{"compound": "As2CoPt", "space_group": "P4/mmm, No. 123", "method": "ML-DFT-r2SCAN", "bulk modulus B [GPa]": 150}
{"compound": "CaMnCoAs2", "space_group": "Cm", "method": "ML-DFT-PBEsol", "bulk modulus B [GPa]": 79}
{"compound": "CaCd2", "space_group": "P6/mmm, No. 191", "method": "ML-DFT-r2SCAN", "bulk modulus B [GPa]": 40.2}
{"compound": "HgS8Ti5", "space_group": "P42/mnm, No. 136", "method": "ML-DFT-r2SCAN", "bulk modulus B [GPa]": 64}